Machine-learning estimates, not calculations

compound & space group & case & theory & result \\
\hline
beta-Si3N4 & - & C replacing a N atom paired with Ga substituting for Si & ML-predicted HSE06 & binding energy of the complex formed via C_N(+1) + Ga_Si(0) + h⁺ → C_N–Ga_Si(+2) 0.69 eV \\
anatase TiO2 & I41/amd & In on Ti's site next to La on Ti's site & ML-HSE06 & complex binding energy, In_Ti(0) + La_Ti(+2) → In_Ti–La_Ti(+2) 0.37 eV \\
hafnon, HfSiO4 & - & Ba_Hf-Zr_Si pair & ML-HSE06 & binding energy evaluated at the valence band's top 0.01 eV \\
silicon & - & Pd on the Si sublattice in the first coordination shell of Be at an interstitial site & estimated HSE06 & complex binding energy, Pd_Si(0) + Be_i(0) → Pd_Si–Be_i(0) 1.17 eV \\
wurtzite GaN & - & Ca on Ga's site next to Hf on Ga's site & ML-predicted HSE06 & pair binding energy (Ca_Ga(-1) + Hf_Ga(+1) → Ca_Ga–Hf_Ga(0)) 0.57 eV \\
HfZrO4 & Pc & complex of a F_O substitution and substitutional silicon on the hafnium sublattice, an ordered alloy & estimated HSE06 & binding energy evaluated at the conduction band's bottom 1.11 eV \\
zinc-blende SiGe & F-43m & Co on Si's site next to interstitial Li, an ordered alloy & ML-HSE06 & defect-pair binding energy for Co_Si(-1) + Li_i(+1) → Co_Si–Li_i(0) 0.62 eV \\
hexagonal La2O3 & - & substitutional Al on the La site and an interstitial Co atom side by side & ML-HSE06 & binding energy (positive if they attract) (Al_La(0) + Co_i(-1) → Al_La–Co_i(-1)) 0.77 eV \\
θ-Al2O3 & - & Hf on Al's site next to Mn on Al's site & ML-estimated HSE06 & complex binding energy, Hf_Al(-1) + Mn_Al(-1) → Hf_Al–Mn_Al(-2) 0.09 eV \\
monoclinic ZrO2 & - & first-neighbour pair formed by the Mn_i defect and Sc on the Zr sublattice & estimated HSE06 & binding energy of the 0 complex 0.53 eV \\
MgO & Fm-3m & nearest-neighbor pair of Nb on the Mg site and a Ge atom occupying a Mg site & estimated HSE06 & binding energy with the Fermi level at the valence band's top -2.16 eV \\
4H-SiC & - & Bi_C-Ti_Si pair & ML-HSE06 & energy gain upon Bi_C(0) + Ti_Si(0) → Bi_C–Ti_Si(0) 1.1 eV \\
wurtzite AlN & - & Y on Al's site next to interstitial Mn & surrogate HSE06 & complex binding energy, Y_Al(0) + Mn_i(+3) → Y_Al–Mn_i(+3) 0.32 eV \\
rhombohedral LaAlO3 & - & single B atom replacing Al with one La atom in place of a host O atom as its nearest neighbour & estimated HSE06 & binding energy (positive if they attract) (B_Al(0) + La_O(0) + 2 e⁻ → B_Al–La_O(-2)) 2.11 eV \\
cubic ZnTe & - & single Li interstitial with P substituting for Zn as its nearest neighbour & ML-estimated HSE06 & neutral-state association energy 1.76 eV \\
polar orthorhombic HfO2 & - & Sn on Hf's site next to a vacancy of Hf & ML-estimated HSE06 & pair binding energy for a Fermi level at the host's own trapped hole's level 0.25 eV \\
bulk hexagonal BN & - & one Cu atom in an interstitial position and a single N interstitial on neighbouring sites & ML-predicted HSE06 & binding energy with pair and constituents neutral 4.93 eV \\
zinc-blende InP & F-43m & interstitial Cr atom paired with the P-on-In substitution at nearest-neighbour distance & surrogate HSE06 & equilibrium binding energy at the conduction band's bottom 1.21 eV \\
zinc-blende GaAs & - & nearest-neighbour configuration of a single Te atom replacing As and Si occupying one As site & ML-HSE06 & binding energy (positive if they attract) (Si_As(-1) + Te_As(+1) → Si_As–Te_As(0)) 0.28 eV \\
InGaZnO4 & P2/m & Fe replacing a Zn atom next to an In vacancy, an ordered alloy & ML-estimated HSE06 & association energy for Fe_Zn(+1) + v_In(0) → Fe_Zn–v_In(+1) 0.2 eV \\
cubic diamond (C) & - & nearest-neighbor pair of a potassium interstitial and arsenic in place of one carbon atom & estimated HSE06 & association energy for As_C(0) + K_i(+1) + e⁻ → As_C–K_i(0) 1.38 eV \\
orthorhombic Si2N2O & - & vacancy on the Si sublattice next to a single Ga atom replacing N & ML-HSE06 & E_B (neutral) 6.65 eV \\
bixbyite Y2O3 & - & Cl-on-O substitution as a nearest neighbour of one Co atom in an interstitial position & ML-predicted HSE06 & neutral complex dissociation energy 0.53 eV \\
zinc-blende CdTe & - & Mn_Cd-V_Cd pair & ML-estimated HSE06 & binding energy in the neutral charge state 0.23 eV \\
beta-Ga2O3 & - & S occupying one O site in the first coordination shell of the Fe_i defect & ML-estimated HSE06 & charge-conserving binding energy for S_O(0) + Fe_i(0) → S_O–Fe_i(0) 0.05 eV \\
B4 ZnO & - & C on O's site next to Li on Zn's site & estimated HSE06 & neutral complex dissociation energy 1.58 eV \\
2H-MoS2 & - & complex of substitutional Sc on the Mo sublattice and Sn replacing a Mo atom & ML-predicted HSE06 & association energy for Sc_Mo(-1) + Sn_Mo(-1) → Sc_Mo–Sn_Mo(-2) -0.13 eV \\
diamond-cubic Ge & Fd-3m & substitutional As on the Ge sublattice paired with substitutional Te on the Ge sublattice & surrogate HSE06 & binding energy when E_F lies at the valence band's top -0.86 eV \\
fluorite CaF2 & - & interstitial H beside a Zr_Ca substitution & surrogate HSE06 & binding energy (positive if they attract) (Zr_Ca(+1) + H_i(-1) → Zr_Ca–H_i(0)) 1.33 eV \\
tetragonal SrTiO3 & I4/mcm & substitutional P on the O sublattice beside Al on the Ti site & ML-HSE06 & complex binding energy for total charge +6 1.27 eV \\
ceria (CeO2) & Fm-3m & complex of Al substituting for Ce and a Cr_i interstitial & ML-HSE06 & binding energy with pair and constituents neutral 3.58 eV \\
2H-WS2 & P63/mmc & Se_S-H_i pair & ML-estimated HSE06 & complex binding energy with E_F at the conduction band's bottom 0.06 eV \\